Machine-learning estimates, not calculations

Within ML-estimated HSE06, migration of interstitial tantalum in In2O3 (Ia-3) (bixbyite, charge +2) is found to have a migration enthalpy of 1.74 eV.

Interstitial Cu paired with a vacancy left by a missing O atom at nearest-neighbour distance in monoclinic HfO2 (P21/c) was studied in ML-estimated HSE06, where its binding energy associated with v_O(-1) + Cu_i(-1) → v_O–Cu_i(-2) equals 1.42 eV.

Within ML-HSE06, a Be_Si substitution paired with F at an O site in α-quartz SiO2 (P3221) is found to have a binding energy of the pair in charge state +1 of 1.67 eV.

Within ML-estimated HSE06, Ga on Zr's site next to interstitial Cl in monoclinic ZrO2 (remark: shallow levels aren't counted) is found to have a ε(+3/+2) referenced to the valence band edge of 0.28 eV.

Within ML-predicted HSE06, the P-on-N substitution directly beside Sn at a site normally held by Ga in wurtzite GaN (P63mc) is found to have a binding energy (positive if they attract) (between neutral defects) of -0.06 eV.

Within ML-predicted HSE06, the first-neighbour pair formed by a vacancy left by a missing O atom and substitutional Ba on the Al site in θ-Al2O3 (remark: shallow levels aren't counted) is found to have a E_C − ε(+3/+2) of 6.56 eV.

Within surrogate HSE06, the Cl_C-Sb_C complex in 4H-SiC is found to have a binding energy (positive if they attract) (Fermi level at the conduction band's bottom) of 0.41 eV.

Within surrogate HSE06, a complex of Mo at a Ga site and Ti replacing a Ga atom in β-Ga2O3 (C2/m) is found to have a binding energy (positive if they attract) (Mo_Ga(+1) + Ti_Ga(+1) → Mo_Ga–Ti_Ga(+2)) of -0.32 eV.

A single Cu interstitial adjacent to interstitial Cu in diamond cubic Si was studied in surrogate HSE06 (remark: shallow levels aren't counted), where its location of ε(+2/+1) above the valence band edge equals 0.55 eV.